Q: What does ML-r²SCAN give for the (114) surface of Zn4Cu4Rh in I4/mmm?
A: The workfunction is 4.72 eV.

Q: What does ML-r²SCAN give for the (321) surface of W5AsB2 in I4/mcm?
A: The workfunction is 4.48 eV.

Task: estimate the ML-r²SCAN result for LuCa6Ge6(11-20) in P6/mmm.
Answer: workfunction 2.65 eV

Task: estimate the ML-r²SCAN result for AlZn12Sn3B4(100) in I4/mcm.
Answer: workfunction 4.34 eV